Properties predicted by machine learning for materials that may not exist (not simulated directly).

Compound; Space group; Functional; Result
Y4Rh7Sb6; Im-3m; ML-DFT-r2SCAN; rms Fermi velocity 3.0 ×10⁵ m/s
CrAm₇Y₂₄O₄₈; No. 1; ML-DFT-r2SCAN; lead of parallel spins over the best other order -3 meV per magnetic atom
Mn15RuPt40; P1; ML-DFT-r2SCAN; volume 15 Å³/atom
TcRe₂Na₉H₁₈; No. 2; ML-r²SCAN+SOC; conduction spin splitting coefficient α 0.000 eV Å